Machine-learning estimates, not calculations

Calculations on MgGeN2(100) with a Cs2S(101) overlayer with ML-r²SCAN+rVV10 yield a work of separation (WoS) of 0.82 J m⁻².